# A fitted model's guesses for possibly hypothetical materials (not calculations)

| formula | functional | result |
|---|---|---|
| Sr₃GeO(010) (Pnma)/Zn₃P₂(001) (P4₂/nmc) stack | ML-r2SCAN+rVV10 with HSE06 band edges | Ev(Sr₃GeO) - Ev(Zn₃P₂) 0.38 eV |
| I41/a HfGeO4(001) on Fm-3m KBr(100) | ML-r2SCAN+rVV10 with HSE06 band edges | Ev(HfGeO₄) - Ev(KBr) -1.54 eV |
| P21/c GeS2(001) on Ama2 Sr2SnS4(010) | ML-r2SCAN+rVV10 with HSE06 band edges | Ev(GeS₂) - Ev(Sr₂SnS₄) -1.47 eV |
| Ba₃P₂O₈(0001) (R3̄m)/Au₂O₃(110) (Fdd2) stack | ML-r2SCAN+rVV10 with HSE06 band edges | Ev(Ba₃P₂O₈) - Ev(Au₂O₃) -0.57 eV |
| TlBiS₂(011̄2) (R3̄m)/CoAl₂O₄(100) (Fd3̄m) stack | ML-r2SCAN+rVV10 with HSE06 band edges | Ev(TlBiS₂) - Ev(CoAl₂O₄) 1.63 eV |
| Fd-3m Co3O4(100) on Pm-3m BaSnO3(100) | ML-r2SCAN+rVV10 with HSE06 band edges | Ev(Co₃O₄) - Ev(BaSnO₃) -0.25 eV |
| Cs₂HgO₂(001) (I4/mmm)/BiAlO₃(112̄0) (R3c) stack | ML-r2SCAN+rVV10 with HSE06 band edges | Ev(Cs₂HgO₂) - Ev(BiAlO₃) 1.64 eV |
| CaGa₂As₂(112̄0) (R3̄m)/HfO₂(100) (P4₂/nmc) stack | ML-r2SCAN+rVV10 with HSE06 band edges | Ev(CaGa₂As₂) - Ev(HfO₂) 4.97 eV |